Estimates for ideal, clean interfaces

R-3 Mo3Te4(11-20) on Fm-3m Pt(111) / ML-r²SCAN+rVV10 / work of separation 2.1 J/m²